Surrogate-model predictions for possibly hypothetical materials (not calculations).

With ML-r2SCAN, we obtain for tantalum containing dissolved lithium at 400 kelvin a free energy of segregation to grain boundaries of -0.86 eV.
Calculations on nickel containing dissolved cadmium at 750 kelvin with ML-r2SCAN yield a free energy of segregation to grain boundaries of -0.72 eV.
With ML-r2SCAN, we obtain for boron in hexagonal close-packed cobalt at 550 K a free energy of segregation to grain boundaries of -1.32 eV.
Calculations on Hg in Ir at 500 K with ML-r2SCAN yield a free energy of segregation to grain boundaries of -1.02 eV.
Calculations on In in Pd at 800 K with ML-r2SCAN yield a free energy of segregation to grain boundaries of -0.09 eV.
With ML-r2SCAN, we obtain for titanium containing dissolved barium at 900 kelvin a free energy of segregation to grain boundaries of -0.58 eV.
With ML-r2SCAN, we obtain for silver containing dissolved strontium at 650 kelvin a free energy of segregation to grain boundaries of -0.89 eV.
With ML-r2SCAN, we obtain for copper containing dissolved iodine at 400 kelvin a free energy of segregation to grain boundaries of -1.32 eV.